Properties predicted by machine learning for possibly hypothetical materials

compound; space group; theory; hole effective mass m_h* [m_0]
AlS; P63/mmc, hexagonal; ML-r²SCAN+rVV10; 0.67
Rb3CuO2F2; Immm; ML-r²SCAN; 4.0
LaAl3(BO3)4; R32, rhombohedral; ML-r²SCAN; 6.6
FrCaInCl6; P312, trigonal; ML-r²SCAN+rVV10; 10.9
Pd2NpCl6; P21/c, monoclinic; ML-r²SCAN+rVV10; 8.9
MnAl2TeO8; Cmmm, orthorhombic; ML-r²SCAN+U; 1.74
Ba2CoSbO6; I4/mmm, tetragonal; ML-r²SCAN+U; 1.84
K2Ge4O7; P-3m1; ML-r²SCAN; 2.42
CoAu2F12; P-4m2; ML-r²SCAN+rVV10; 8.5
Ba3Pu2HfCu2Ag4S12; R3m, rhombohedral; ML-r²SCAN; 1.59
MgCoSO6; P-31c, trigonal; ML-r²SCAN+U; 4.3
Sr7Cd7Ga7Fe8PbO39; P-1; ML-r²SCAN; 3.8
AcCoTcO6; P312, trigonal; ML-r²SCAN+U; 5.0
RaThSb2; P63/mmc, hexagonal; ML-r²SCAN; 0.58
DyClF2; P21/m, monoclinic; ML-r²SCAN; 1.92
BaLu2O4; Cmcm, orthorhombic; ML-r²SCAN; 2.76
Ba3CaP2N6; P-3m1, trigonal; ML-r²SCAN; 1.03
Ba6GeO8; Fm-3m, cubic; ML-r²SCAN; 1.42
SbP2O6Cl2; P-3; ML-r²SCAN+rVV10; 9.5
K2LiPaTe4; P2/m; ML-r²SCAN+rVV10; 1.31
Sr4As6N12S; I-43m, cubic; ML-r²SCAN; 2.94
B15H11CrTaO3; P-1, triclinic; ML-r²SCAN+rVV10; 11.7
Cs2GeF6; Cmc21, orthorhombic; ML-r²SCAN; 25.7
GeAg2Te2; Pnma, orthorhombic; ML-r²SCAN+rVV10; 0.41